Machine-learning estimates, not calculations

## polar orthorhombic HfO2, interstitial Si [-2]
ML-estimated HSE06 results
long-range migration barrier: 1.1 eV

## Al2O3, Ni on interstitial sites [+3], corundum
surrogate r2SCAN results
migration barrier: 3.41 eV

## 4H-CSi [P6_3mc], complex of a Sn substitutional on Si and a vanadium substitutional on Si
estimated DFT-HSE06 results
E_bind (> 0 is attractive) for neutral defects: 0.09 eV